compound, space group, case, theory, solution energy referenced to the solute's elemental chemical potential [eV]
Mn, No. 225, dilute solid solution of platinum, ML-r2SCAN, -1.3
fcc Au, -, dilute solid solution of aluminum, ML-r2SCAN, -0.8
Rh, P63/mmc, dilute As solute, ML-r2SCAN, -0.3
Sc, No. 166, dilute solid solution of ruthenium, ML-r2SCAN+rVV10, -0.4